Task: estimate the ML-DFT-r2SCAN result for amorphous P₂O₅-SiO₂-TiO₂ (molar ratio 29.9:50.6:19.5) (remark: a learned potential made the glass).
Answer: static dielectric constant 5.8

Q: What does ML-r2SCAN+rVV10 give for ZnSiN₂ (010) on Ho₂O₂Se (011̄1) (remark: this method failed a lab check)?
A: The work of separation is 1.5 J/m².

Task: estimate the ML-r2SCAN+rVV10 result for a C₅H₇I₃N₂(1̄ 1 1) slab (P1̄, #2) (from the bulk band edges).
Answer: ionization energy 5.6 eV

Q: What does ML-DFT-r2SCAN give for AlInAgTeAu₃ (Cmmm, #65)?
A: The bulk modulus is 80 GPa.

Q: What does ML-r2SCAN+rVV10 give for a neutral Fe vacancy in Cs₃Li₃Fe₃Pt₂S₈ (Cmme, #67) (Fe-rich)?
A: The defect formation energy is 1.4 eV.

Task: estimate the ML-DFT-HSE06 result for Cs₆CoRh₃O₈ (Cmcm, #63) (remark: without LO-TO splitting).
Answer: top optical phonon 772 cm-1

Q: What does ML-r2SCAN+rVV10 give for amorphous Mo73Sc21Y6 oxide (remark: a learned potential made the glass)?
A: The formation energy is -2.6 eV/atom.

Q: What does ML-DFT-r2SCAN give for the amorphous SiO₂/HfO₂ interface modified by an oxide layer of 75 at.% Na and 25 at.% Gd on a cation basis (remark: a learned potential made the glass; this method failed a lab check; the HfO2 is largely crystalline)?
A: The threshold shift is -1.35 V.

Task: estimate the ML-DFT-r2SCAN result for Sr₃Zn₂Si₄ (C2/m, #12).
Answer: phonon-limited resistivity at 300 K 55 μΩ cm

Q: What does ML-r2SCAN+U give for CuSiO₃ (P1̄, #2)?
A: The hole mass is 9 m_e.

Task: estimate the ML-DFT-r2SCAN result for a dilute solid solution of gold in Hf (P6₃/mmc, #194).
Answer: heat of solution from its element -0.5 eV

Task: estimate the ML-r2SCAN with HSE06 band edges result for ScNi on AlN(0001) (remark: this method failed a lab check).
Answer: electron barrier 2.8 eV

Q: What does ML-DFT-r2SCAN give for an Y₂W₂C₃(1 0 1̄) slab (C2/m, #12)?
A: The work function is 3.6 eV.

Task: estimate the ML-DFT-HSE06 result for K₂PdS₈O₂₆ (P3̄m1, #164).
Answer: estimated band gap 3.6 eV

Task: estimate the ML-r2SCAN+D3 result for amorphous Se₆₇Sb₁₃Ge₁₀As₁₀ (remark: a learned potential made the glass).
Answer: formation energy -0.1 eV/atom

Q: What does ML-DFT-r2SCAN give for amorphous Zr₅₅B₄₀Mo₅ (remark: a learned potential made the glass)?
A: The density is 6.2 g/cm³.

Q: What does ML-r2SCAN+rVV10 give for amorphous Y34Al33Si28Zr5 oxide (remark: a learned potential made the glass)?
A: The formation energy is -3.4 eV/atom.

Task: estimate the ML-r2SCAN+U result for AgVNO5 (C2/m).
Answer: estimated band gap 0.6 eV

Task: estimate the ML-DFT-HSE06 result for Rb₄PbTiO₆ (C2/m, #12).
Answer: estimated band gap 3.2 eV

Q: What does ML-DFT-HSE06 give for K₄ZnW₃O₁₂ (P1̄, #2)?
A: The energy of formation is -2.1 eV/atom.

Task: estimate the ML-DFT-HSE06 result for Ni₃RuB₂ (C2/m, #12).
Answer: estimated band gap 0.0 eV

Q: What does ML-DFT-r2SCAN give for one titanium and one gold atom with their lattice sites swapped in AuTi₃N₂ (P6₃/mmc, #194) (charge: 0)?
A: The energy to exchange two nearby atoms is 3.3 eV.

Task: estimate the ML-DFT-r2SCAN result for amorphous Co₇₄B₁₅Zr₁₁ (remark: a learned potential made the glass).
Answer: density 8.2 g/cm³

Q: What does ML-r2SCAN+rVV10 with HSE06 band edges give for single-layer BiOCl in contact with Au (111) (remark: this method failed a lab check)?
A: The electron barrier is 0.1 eV.

Task: estimate the ML-DFT-HSE06 result for In on As's site in NaHgAsS4 (I-4) (remark: further charges may be stable).
Answer: transition level above valence band (+1/0) 0.7 eV

Q: What does ML-DFT-r2SCAN give for a SrTcO₃(101̄0) slab (P6₃/mmc, #194)?
A: The ionization energy is 3.5 eV.

Task: estimate the ML-DFT-r2SCAN result for a TaRu₂(101̄0) slab (P6₃/mmc, #194).
Answer: work function 4.4 eV

Task: estimate the ML-r2SCAN+rVV10 result for amorphous Ge51In22Se27 (remark: a learned potential made the glass).
Answer: density 5.5 g/cm³

Task: estimate the ML-G0W0 with spin-orbit coupling result for Ac4Be3O9 (P21).
Answer: estimated band gap 5.9 eV

Q: What does ML-r2SCAN+rVV10 give for Al₂BiSb (P2, #3)?
A: The energy of formation is -0.1 eV/atom.

Q: What does ML-r2SCAN+rVV10 give for KCuZrTeS₂ (Cmcm, #63)?
A: The estimated band gap is 0.0 eV.

Q: What does ML-HSE06 on a learned potential's paths give for Cd interstitial migration in CdSiN₂ (I4̄2d, #122) (ion charge: 2, path: the easiest)?
A: The migration barrier is 0.4 eV.